Machine-learning estimates, not calculations

wurtzite AlN, migration of the manganese interstitial, q=+2 by estimated r2SCAN → migration barrier 1.82 eV
quartz (SiO2) in P3221, Li_i–Cu_Si pair by ML-estimated HSE06 (remark: shallow levels aren't counted) → donor level (0/+) above E_v 0.56 eV
α-quartz GeO2, N_i–P_O pair by estimated HSE06 (remark: shallow levels aren't counted) → triple donor level (2+/3+) above E_v 0.68 eV
c-BN, Ca_B–Be_B pair by estimated HSE06 → complex binding energy for (Be_B–Ca_B)^{-} from Be_B^{-} + Ca_B^{0} (energy released on pairing) 0.34 eV
InGaZnO4 in P2/m, Sr_Ga–P_Zn pair, compositionally ordered alloy by ML-HSE06 → complex binding energy for (P_Zn–Sr_Ga)^{2+} from P_Zn^{3+} + Sr_Ga^{-} (energy released on pairing) 1.26 eV
InP in F-43m, Te migration by the interstitial mechanism, zinc-blende, charge 0 by ML-predicted HSE06 → migration barrier 0.99 eV
4H-SiC, Cl_i–C_i pair by estimated HSE06 → complex binding energy for neutral defects (energy released on pairing) 3.08 eV
alpha-Al2O3, Fe_Al–F_O pair by ML-HSE06 (remark: shallow levels aren't counted) → acceptor level (−/0) above E_v 6.82 eV
bixbyite In2O3, V_In–Ga_In pair by surrogate HSE06 (remark: shallow levels aren't counted) → transition level (3−/0) below E_c 0.44 eV
ZnO in P63mc, Cu migration by the interstitial mechanism, wurtzite, charge +2 by ML-predicted r2SCAN → migration barrier 0.6 eV
baddeleyite-type HfO2, Mn_Hf–Lu_Hf pair by ML-estimated HSE06 → complex binding energy for neutral defects (energy released on pairing) 0.99 eV
α-GaN, Ti_Ga–Fe_Ga pair by ML-estimated HSE06 (remark: shallow levels aren't counted) → donor level (0/+) above E_v 2.11 eV
CoSi2 in Fm-3m, Ni migration by the vacancy mechanism, fluorite-type, on Co's site, paired with a vacancy of Co by ML-estimated r2SCAN → migration barrier 2.57 eV
diamond-cubic Si, diffusion of the Hf_Si-V_Si complex, q=-1 by ML-predicted HSE06 → migration barrier 2.41 eV
rutile SnO2 in P42/mnm, vacancy of Sn next to interstitial Cu by ML-estimated HSE06 → complex binding energy for (V_Sn–Cu_i)^{2-} from V_Sn^{3-} + Cu_i^{+} (energy released on pairing) 4.47 eV
baddeleyite (ZrO2), Cr_i–Y_Zr pair by ML-estimated HSE06 (remark: shallow levels aren't counted) → double acceptor level (2−/−) above E_v 4.97 eV
C in Fd-3m, Se on C's site next to interstitial Cu by surrogate HSE06 → complex binding energy for (Se_C–Cu_i)^{0} from Se_C^{0} + Cu_i^{0} (energy released on pairing) 1.88 eV
2H-MoS2 in P63/mmc, Ca on Mo's site next to interstitial Li by ML-HSE06 → complex binding energy for n-type limit, E_F = E_c (energy released on pairing) 0.94 eV
zinc-blende ZnTe, migration of the bromine interstitial, q=-1 by surrogate r2SCAN → migration barrier 0.97 eV
zinc-blende AlAs in F-43m, Zr_Al–Fe_Al pair by ML-estimated HSE06 → complex binding energy for (Fe_Al–Zr_Al)^{0} from Fe_Al^{-} + Zr_Al^{+} (energy released on pairing) 0.54 eV
cubic Sc2O3, Cu_i–O_Sc pair by ML-predicted HSE06 (remark: shallow levels aren't counted) → double donor level (+/2+) below E_c 3.43 eV
beta-Si3N4 in P63/m, Mg_Si–In_Si pair by surrogate HSE06 (remark: shallow levels aren't counted) → triple acceptor level (3−/2−) above E_v 2.39 eV
Ge in Fd-3m, Si migration by the interstitial mechanism, diamond-cubic, charge 0 by ML-r2SCAN → migration barrier 0.51 eV
zircon-type HfSiO4, migration of the nitrogen interstitial, q=-1 by surrogate r2SCAN → migration barrier 1.14 eV